# ML estimates (not calculations)

According to ML-r²SCAN+rVV10 with HSE06 band edges, Cd(0001) on KCl(110) (rock salt structure) has an n-type Schottky barrier of 2.63 eV.
According to ML-r²SCAN+rVV10 with HSE06 band edges, In (101) in contact with AlF3 (11−20) has an n-type Schottky barrier of 1.14 eV.
According to ML-r²SCAN+rVV10 with HSE06 band edges, Au(001) on BaO(110) (rock salt structure) has an n-type Schottky barrier of 1.62 eV.
According to ML-r²SCAN+rVV10 with HSE06 band edges, CuAu (101) in contact with SrO (110) has an n-type Schottky barrier of 2.11 eV.
According to ML-r²SCAN+rVV10 with HSE06 band edges, NiAl(110) on Ti-ended PbTiO3(100) (tetragonal perovskite structure) has an n-type Schottky barrier of 0.55 eV.
According to ML-r²SCAN+rVV10 with HSE06 band edges, In (101) in contact with SrMoO4 (001) has an n-type Schottky barrier of 0.75 eV.
At the ML-r²SCAN+rVV10 with HSE06 band edges level, Pt (001) in contact with Ta3N5 (011) shows an n-type Schottky barrier of 0.59 eV.
At the ML-r²SCAN+rVV10 with HSE06 band edges level, Ta (110) in contact with LaAlO3 (10−14) shows an n-type Schottky barrier of 1.11 eV.
At the ML-r²SCAN+rVV10 with HSE06 band edges level, Cr (110) in contact with zinc blende-structured SiC (110) shows an n-type Schottky barrier of 0.51 eV.
At the ML-r²SCAN+rVV10 with HSE06 band edges level, TiN (001) in contact with LaGaO3 (010) shows an n-type Schottky barrier of 1.81 eV.
At the ML-r²SCAN+rVV10 with HSE06 band edges level, Pd (001) in contact with MgCO3 (10−14) shows an n-type Schottky barrier of 3.13 eV.
At the ML-r²SCAN+rVV10 with HSE06 band edges level, CuAu (101) in contact with LiCl (110) shows an n-type Schottky barrier of 4.21 eV.
According to ML-r²SCAN+rVV10 with HSE06 band edges, Cu (001) in contact with LaScO3 (010) has an n-type Schottky barrier of 3.08 eV.
At the ML-r²SCAN+rVV10 with HSE06 band edges level, Be (0001) in contact with AlPO4 (10−12) shows an n-type Schottky barrier of 3.09 eV.
According to ML-r²SCAN+rVV10 with HSE06 band edges, Au(001) on NaF(110) (rock salt structure) has an n-type Schottky barrier of 4.48 eV.
At the ML-r²SCAN+rVV10 with HSE06 band edges level, Pd (111) in contact with SnO2 (110) shows an n-type Schottky barrier of 0.22 eV.
According to ML-r²SCAN+rVV10 with HSE06 band edges, Pb (111) in contact with MgO (110) has an n-type Schottky barrier of 3.06 eV.
According to ML-r²SCAN+rVV10 with HSE06 band edges, Re (0001) in contact with Sc2O3 (110) has an n-type Schottky barrier of 2.08 eV.
At the ML-r²SCAN+rVV10 with HSE06 band edges level, Pt3Sn (111) in contact with CaTiO3 (001) shows an n-type Schottky barrier of 0.63 eV.
At the ML-r²SCAN+rVV10 with HSE06 band edges level, Mo (110) in contact with Cu2O (111) shows an n-type Schottky barrier of 0.98 eV.
At the ML-r²SCAN+rVV10 with HSE06 band edges level, Rh(001) on MgCO3(10−14) (calcite structure) shows an n-type Schottky barrier of 2.97 eV.
According to ML-r²SCAN+rVV10 with HSE06 band edges, Cu (111) in contact with β-gallia-structured Ga2O3 (010) has an n-type Schottky barrier of 1.35 eV.
At the ML-r²SCAN+rVV10 with HSE06 band edges level, Rh (111) in contact with PbF2 (110) shows an n-type Schottky barrier of 2.71 eV.
According to ML-r²SCAN+rVV10 with HSE06 band edges, Zn (0001) in contact with Mg-ended KMgF3 (001) has an n-type Schottky barrier of 4.55 eV.